formula  space group  case  theory  remark  result
I41/amd TaBO4(110) on F-43m BAs(111)B  -  -  ML-r2SCAN+rVV10 with HSE06 band edges  -  hole barrier from TaBO₄ into BAs -4.26 eV
InTlRb₂Cl₆  P2₁/c, monoclinic  -  ML-HSE06  -  ΔEf -1.61 eV atom⁻¹
melt-quenched amorphous Ge₀.₅₁Se₀.₂₇Sb₀.₂₂  -  -  ML-r2SCAN+rVV10  a learned potential made the glass  elastic modulus (E) 42.2 GPa
AlGaGdNdO₆  P1̄, triclinic  -  ML-HSE06  -  ε(0) 20.2
Ta3Mo(PO4)6  R3  -  ML-r2SCAN+U  -  ε(0) 9.2
BeMgNa₄B₄O₁₀  I4/mmm, tetragonal  -  ML-HSE06  -  predicted VBM–CBM gap 5.89 eV
PtPdF₅  C2/c, monoclinic  -  ML-r²SCAN  -  ΔEf -1.33 eV atom⁻¹
Nb₃Si–amorphous SiO₂ interface  -  -  ML-r²SCAN  a learned potential made the glass  rigid work of separation 1.43 J/m2
RuRb₂I₆  C2/m, monoclinic  (112) facet  ML-r²SCAN  -  ionization energy 5.73 eV
film of amorphous Si₂Y₂O₇ on Ge  -  -  ML-r2SCAN with hybrid band edges  a learned potential made the glass; this method failed a lab check  electron barrier from Ge into Si₂Y₂O₇ 3.40 eV
Y₅Te₆O₂₆  P1̄, triclinic  -  ML-r2SCAN+U  -  incompressibility 115 GPa
Te₂S  Cm, monoclinic  (112̄) facet  ML-r2SCAN+D4  -  ionization energy 5.17 eV
a-Co₀.₇₂B₀.₁₄P₀.₀₉Cr₀.₀₅  -  -  ML-r²SCAN  a learned potential made the glass  volumetric mass density 8.02 g cm⁻³
melt-quenched amorphous As₀.₅₂S₀.₄₈  -  -  ML-HSE06  a learned potential made the glass  predicted gap without tail states 2.40 eV
SnO_x-inserted amorphous SiO₂/HfO₂ at a cation dose of 10.9×10¹⁴ cm⁻²  -  -  ML-r²SCAN  a learned potential made the glass; this method failed a lab check; the HfO2 is largely crystalline  shift in threshold voltage -0.016 V
As₇Cl₃  P3̄, trigonal  (101̄1) facet  ML-r²SCAN  -  surface energy 0.18 J/m2